Properties predicted by machine learning for known or invented materials:

Rh₄Ru₃Ga₃Ti₆ (space group P1, No. 1) was studied in ML-r²SCAN, where its plasma frequency equals 1.7 eV.
CsRbLi4Hf2Se4S3 (space group Cm) was studied in ML-HSE, where its predicted band gap equals 2.3 eV.
LiSmBi4S8 (space group I-4) was studied in ML-r2SCAN+U, where its conduction-band effective mass equals 0.5 m₀.
Within ML-r2SCAN+U, a (013) slab of SiFeP₂O₈ (space group P1̄, No. 2) (from the bulk band edges) is found to have an ionization potential (IP) of 7.5 eV.
As₃Cu₇Ge₂ (space group R3̄m, No. 166) was studied in ML-r²SCAN, where its E_f equals 0.1 eV per atom.
Within ML-r2SCAN+rVV10, a (011) slab of TiSO₄·5H₂O (space group P1̄, No. 2) is found to have an ionization potential (IP) of 7.1 eV.
the HfSn/ZnTe (001) contact was studied in ML-r2SCAN with HSE06 band edges (remark: this method failed a lab check), where its electron injection barrier equals 1.1 eV.
BaSr3Y4Ag4Po9Se3 (space group Cmcm) was studied in ML-r2SCAN+rVV10, where its effective mass of a hole (m*h) equals 0.4 m₀.
Within ML-r²SCAN, the As impurity in W at T = 750 K is found to have a GB segregation free energy of -1.8 eV.
Within an ML model of a dielectric-dependent hybrid + spin-orbit coupling, β-In0.25Ga1.75O3/β-Al0.75Ga1.25O3 on β-AlGaO3(001) (remark: this method failed a lab check) is found to have a valence band offset Ev(first layer) − Ev(second layer) of 0.1 eV.
Within an ML model of a dielectric-dependent hybrid + spin-orbit coupling, a KNbO₃/Ba₀.₅Ca₀.₅TiO₃ heterostructure on YLuO₃(001) (remark: this method failed a lab check) is found to have a conduction band offset Ec(second layer) − Ec(first layer) of 0.5 eV.
Within ML-r2SCAN with HSE06 band edges, hydrogen at an interstitial site (Hᵢ) in Sr₂BaO₃ (space group Immm, No. 71) (at the defect's most favorable μ limit) (remark: further charges may be stable) is found to have a formation energy ΔEf with the Fermi level at the center of the bandgap of 0.7 eV.
A (101̄2) slab of Zr₆MgSb₂ (space group P6̄2m, No. 189) was studied in ML-r²SCAN, where its γ_surf equals 1.5 J/m².
the WS₂ monolayer/Sc (0001) interface was studied in ML-r2SCAN+rVV10 with HSE06 band edges (remark: this method failed a lab check), where its electron injection barrier equals 0.6 eV.
Within ML-r2SCAN with HSE06 band edges, Te on S's site in MnS2 (space group Pnnm) (remark: further charges may be stable) is found to have a transition level ε(-1/0) measured from the VBM of 1.1 eV.
Within ML-HSE, C₆H₆ClO₂PSn (space group P1̄, No. 2) is found to have a high-frequency dielectric constant of 3.1.
Within ML-HSE06 + spin-orbit coupling, Hg0.0625Zn0.375Cd0.5625S0.1875Se0.8125/In0.3125Al0.6875As0.875P0.125 on GaAs(110) (remark: this method failed a lab check) is found to have a valence band offset Ev(first layer) − Ev(second layer) of -0.5 eV.
Ag on Zn's site in AgZnVO4 (space group Pnma) was studied in ML-r2SCAN with HSE06 band edges (remark: further charges may be stable), where its transition level ε(-1/0) measured from the VBM equals 1.3 eV.
InNi₄Sr₂Sb₃ (space group I4̄2d, No. 122) was studied in ML-r2SCAN+rVV10, where its E_f equals -0.5 eV per atom.
K2Rb3Sr10Br25 (space group P21) was studied in ML-r2SCAN and r2SCAN+rVV10, where its high-frequency dielectric constant equals 2.8.
Within ML-r²SCAN, ZrIrCu4 (space group F-43m) is found to have a plasma frequency of 3.7 eV.
Zr₁₁PdY (space group C2/m, No. 12) was studied in ML-r²SCAN, where its bulk modulus equals 91 GPa.
a-Ge₅₁Se₃₈S₁₁ was studied in ML-r2SCAN+rVV10 (remark: a learned potential made the glass), where its material density equals 4.6 g/cm3.
Within ML-r2SCAN+rVV10 with HSE06 band edges, I41/a BaAu2O4(100) on P42/nmc HgI2(001) is found to have a valence band offset Ev(film) − Ev(substrate) of -0.5 eV.